Machine-learning estimates, not calculations

crystal & space group & system & functional & remark & result \\
\hline
zinc-blende GaAs & - & O_As-Zr_Ga pair & ML-predicted HSE06 & shallow levels aren't counted & +2/0 level relative to the VBM 0.44 eV \\
3C-SiC & - & Ag replacing a C atom next to a Ni atom at an interstitial site & surrogate HSE06 & shallow levels aren't counted & transition level above valence band (-1/-2) 1.97 eV \\
germanium & - & Li_i interstitial beside selenium in place of one germanium atom & ML-estimated HSE06 & - & binding energy with pair and constituents neutral 0.16 eV \\
monoclinic HfO2 & - & Cd_Hf-Sn_Hf complex & surrogate HSE06 & shallow levels aren't counted & 0/-2 level, VBM-referenced 1.17 eV \\
scandium oxide (Sc$_{2}$O$_{3}$) & #206 & vanadium interstitial migration, bixbyite, q = +5 & estimated r2SCAN & - & migration barrier 2.04 eV \\
wurtzite GaN & - & 1NN complex of interstitial K with a single Hf atom replacing Ga & estimated HSE06 & - & binding energy (positive if they attract) (Hf_Ga(+1) + K_i(+1) → Hf_Ga–K_i(+2)) -0.35 eV \\
hafnon (HfSiO4) & - & nearest-neighbor pair of a titanium atom occupying a hafnium site and tin at a hafnium site & ML-predicted HSE06 & - & binding energy for Sn_Hf(-2) + Ti_Hf(-2) → Sn_Hf–Ti_Hf(-4) -0.92 eV \\
zinc-blende GaSb & F-43m & interstitial C beside C in place of one Ga atom & surrogate HSE06 & - & reaction energy gain for C_Ga(+1) + C_i(0) → C_Ga–C_i(+1) 1.51 eV \\
hexagonal La2O3 & P-3m1 & extra Ni atom between lattice sites immediately neighbouring Mg at a site normally held by La & surrogate HSE06 & shallow levels aren't counted & transition level for 0/-1 relative to the VBM 3.13 eV \\
wurtzite BeO & - & Si_Be-Y_Be complex & ML-estimated HSE06 & shallow levels aren't counted & +1/-1 level relative to the VBM 7.45 eV \\
wurtzite ZnO & - & Si_Zn-Li_i pair & estimated HSE06 & - & binding energy for all-neutral constituents -1.03 eV \\
diamond cubic silicon & - & substitutional vanadium dopant complexed with a sodium interstitial defect & surrogate HSE06 & - & association energy (neutral defects, positive if bound) 0.88 eV \\
2H-WS2 & P63/mmc & Al on W's site next to Sb on W's site & estimated HSE06 & - & binding energy for Al_W(-1) + Sb_W(-1) → Al_W–Sb_W(-2) -0.38 eV \\
diamond & - & Si_int(+2) & ML-r2SCAN & - & energy barrier for diffusion (excluding formation) 2.56 eV \\
crystalline InGaZnO4, with Ga and Zn ordered in rows & - & Ca at a site normally held by Ga with the Mg_In substitutional defect as its nearest neighbour & ML-predicted HSE06 & shallow levels aren't counted & transition level below conduction band (-1/-2) 1.88 eV \\
zircon (ZrSiO4) & - & nearest-neighbour configuration of a single Cu atom replacing Zr and the O monovacancy & ML-estimated HSE06 & - & binding energy (positive if they attract) (Cu_Zr(-2) + v_O(+2) → Cu_Zr–v_O(0)) 2.56 eV \\